Estimates, from a fitted model

For each compound: ML-estimated fusion temperature [kelvin]; ML-estimated bulk modulus [GPa]; ML-estimated total thermal conductivity [W/(m K)]
Ge7Co3, 1117 138 17.2
Rb2PdCl4, 753 13.6 1.15
Ca4OF6, 1724 87 3.91
BaZrSe3, 1707 61 0.79
cubic Al2Sn (#225), 712 61 79
Cu2Ge, 939 122 58
TeBr4, 451 10.4 0.54
SnAg2 (P63/mmc), 769 80 55
LiSi2, 1113 64 12.3
Rb3ErBr6, 1030 13.4 0.68
NaBaAs, 1372 33.7 1.36
HgClI, 518 13.3 0.433
cubic Rb3EuF6 (#225), 1211 32.0 1.56
rhombohedral CrS3 (#148), 1143 55 4.93
Cs4CrO5, 995 24.6 0.78
Ba0.33Sr0.67F2, 1583 63 3.31
Mg0.89Zn0.11O, 2450 160 9.4
CaSe0.08S0.92, 2531 62 9.2
K0.7Rb2.3NdBr6, 971 13.4 0.55
Zr13Ga5, 1741 102 11.1
Sb0.01Rh0.99, 2180 268 142
MnMo2O7, 1214 50 2.37
Cs4CeGdF11, 982 25.9 1.24
Nd7Pt3, 1398 57 1.65
Rb3ReCl7, 763 15.5 0.68
YbSi2, 1574 84 20.5
CaK3H5, 904 19.3 3.68
Na7Si2P5, 1085 31.4 2.09
Cs1.69Rb0.31, 303 2.11 19.0
FeAs4, 1123 108 5.6
DySc, 1591 47.1 11.4
Ti2GaTe4, 1206 44.1 1.03